Surrogate-model predictions

Y2O3, Hf_Y–V_Y pair [-2], bixbyite by ML-estimated r2SCAN -> diffusion barrier 3.24 eV
BeO (space group P63mc), tungsten migration by the interstitial mechanism, wurtzite, charge +1 by ML-predicted r2SCAN -> migration barrier 1.96 eV
β-Si3N4, Fe interstitial in the +2 charge state by surrogate r2SCAN -> migration barrier 0.36 eV
GaAs (space group F-43m), Ta_int [+2], zinc-blende by surrogate HSE06 -> hopping barrier for long-range diffusion 1.98 eV
SiC (space group P63mc), Mn in interstitial configuration [+2], 4H by estimated r2SCAN -> activation energy for migration 2.74 eV
rock-salt MgO, interstitially diffusing N carrying total charge +3 by ML-estimated HSE06 -> energy barrier for diffusion (excluding formation) 1.37 eV
zinc-blende GaP, O_P–V_P pair with charge +2 by surrogate HSE06 -> migration barrier 2.68 eV
TaN (space group P-6m2), Ag_N bound to a nearest-neighbour N vacancy, WC-type by ML-estimated r2SCAN -> migration enthalpy 4.99 eV
ZnSe (space group F-43m), tantalum migration by the interstitial mechanism, zinc-blende, charge +5 by surrogate HSE06 -> migration barrier 2.16 eV
HfO2 (space group P21/c), Fe migration by the interstitial mechanism, monoclinic, charge +3 by surrogate r2SCAN -> migration energy 3.33 eV
GaSb (space group F-43m), C on interstitial sites in charge state +2, zinc-blende by surrogate r2SCAN -> migration energy 0.77 eV
Ge (space group Fd-3m), F atom at an interstitial site with charge +1, diamond-cubic by surrogate r2SCAN -> energy barrier for diffusion (excluding formation) 1.15 eV
C54 TiSi2, vacancy-mediated Bi_Si (V_Si partner) by ML-estimated r2SCAN -> hopping barrier for long-range diffusion 1.53 eV
HfZrO4, As atom at an interstitial site in charge state +3, ordered ferroelectric by ML-estimated r2SCAN -> energy barrier for diffusion (excluding formation) 2.05 eV
α-Al2O3, vacancy-assisted Se on O sites (with V_O) [0] by ML-HSE06 -> diffusion barrier 5 eV
ZnO (space group P63mc), interstitial Sr in charge state +2, wurtzite by ML-HSE06 -> migration barrier 0.88 eV
ZnTe (space group F-43m), Mn migration by the vacancy mechanism, zinc-blende, on Zn's site, paired with a vacancy of Zn, charge -3 by surrogate HSE06 -> migration barrier 1.28 eV
Si2N2O (space group Cmc21), interstitial C diffusion, orthorhombic, charge 0 by ML-r2SCAN -> diffusion barrier 1.98 eV
CaF2, I interstitial carrying total charge +1, fluorite-type by ML-r2SCAN -> migration barrier 1.04 eV
Cu (space group Fm-3m), P hopping via vacancies, fcc, on Cu's site, paired with a vacancy of Cu by surrogate r2SCAN -> kinetic barrier to long-range diffusion 0.9 eV
ZrSiO4, C interstitial in the 0 charge state, zircon-type by ML-estimated HSE06 -> migration barrier 1.69 eV
ZnS (space group F-43m), N migration by the interstitial mechanism, zinc-blende, charge -3 by surrogate r2SCAN -> migration barrier 1.74 eV
C, Mo_C-V_C pair in the -2 charge state, diamond-cubic by ML-predicted HSE06 -> energy barrier for diffusion (excluding formation) 7.82 eV
cadmium telluride, vanadium interstitial migration, net charge 0 by surrogate r²SCAN -> migration barrier 0.81 eV